Estimates, from a fitted model

Columns: ML-estimated fundamental band gap [eV]; ML-estimated bulk modulus [GPa]
Li2ZnSiS4 = 3.96 51
Cs5IO6 = 2.87 31.6
Rb3Nb2PSe11 = 1.54 17.4
RbEuSiS4 = 1.77 28.8
LiEuGeSe4 (#40) = 1.65 34.1
Ca2CdWO6 = 3.47 137
K6Ti1.9V0.1O7 = 3.85 41.4
Zn0.96Mg0.04AlPS = 2.82 80
Cs3Bi1.27Cr0.73Br9 = 2.02 14.0
CsZr0.4W1.6O6 = 3.52 67
La2TeS2 = 2.42 56
Cu2ZnSn0.79Ge0.21S4 = 1.58 73
HoNb0.9Ru0.1O4 = 3.45 176
ZrNa2CdS4 (I-4) = 2.70 43.7
K2NdSe3Tl = 2.02 25.3
Ca2CdSn3Te7Se24 = 1.23 29.1